Predictions of a model fitted to DFT for possibly hypothetical materials (not first-principles results)

With ML-r2SCAN, we obtain for KReO4 (potassium tetraoxorhenate(VII)) (space group Pnma, No. 62) a θD (from mean phonon frequency) of 674 K.
Calculations on Cu2As2O7 (space group C2/c) with ML-r2SCAN yield a θD (from mean phonon frequency) of 745 K.